These notes report only estimates from a machine-learned model of what the named methods would give, not calculations or measurements. Some random noise has been added.

Within the ML-estimated HSE06 approximation, the neutral-pair binding energy for a pair of adjacent defects in BeO comprising Cl substituting for O and an interstitial W atom takes the value -1.2 eV.
The best-site segregation energy that ML-estimated r2SCAN assigns to Sb on a host lattice site placed at the Hf5Ga3-on-Si(001) interface (remark: an idealized interface) is about -1.8 eV.
Result for H occupying one O site with the Co_i defect as its nearest neighbour in SnO (P4/nmm), ML-estimated HSE06 level, complex binding energy (sum of the two neutral formation energies minus that of the neutral pair): about 1.1 eV.
In ML-estimated r2SCAN+rVV10, the impurity-modified work of separation associated with NiAl(110) bonded to WB(112) (α-MoB structure) with 1.1e15 atoms/cm² of F in between (remark: this method has passed no lab check, and failed one on pairs that react) is 1.0 J/m².
The short answer is that the ML-estimated r2SCAN solute segregation energy (energy with the dopant at its preferred interface site less that with it in the semiconductor) for substitutional N on the Ge site at the Ge(001) face beneath a layer of amorphous La0.6Al0.4O1.5 (remark: an idealized interface; a learned potential made the glass) is -0.99 eV.
If ML-estimated r2SCAN is used for RuAl(110) bonded to W-ended WC(0001) (tungsten carbide structure) with Cl at a coverage of 0.79 ML in between (remark: not checked against measurements), the resulting separation energy per unit area (after relaxation, impurity kept on the side that minimizes the energy) is 1.2 J/m2.
Note that the ML-estimated r2SCAN film-substrate work of separation (including relaxation, with the impurity remaining on the surface where it is more stable) for β-YF3-type YF3(001) covered first with O at an areal density of 2.3 nm^-2 and then with CuPd(110) (remark: not checked against measurements) is 0.8 J/m2.
ML-estimated HSE06 puts the interstitial detachment energy (cost of moving the added interstitial far from the cluster, all species neutral) for Si containing an interstitial Zr atom attached to the C4V complex at 4.82 eV.
For the relaxed separation work of the interface between Sb(0001) and B-ended aluminium diboride-type HfB2(0001) containing Zr at 8.8 atoms per nm² (remark: not checked against measurements), ML-estimated r2SCAN yields 2.60 J/m².
Property: binding energy (energy released when two neutral defects form a neutral pair); system: one Ni atom in place of a host In atom in the first coordination shell of the In monovacancy in bixbyite In2O3; ML-estimated HSE06 value: 0.6 eV.
Turning to the Ir2Si/Ge(001) heterointerface hosting C occupying one Ge site (remark: an idealized interface), the ML-estimated r2SCAN segregation energy (dopant energy at the best interface site minus that inside the semiconductor) amounts to -0.5 eV.
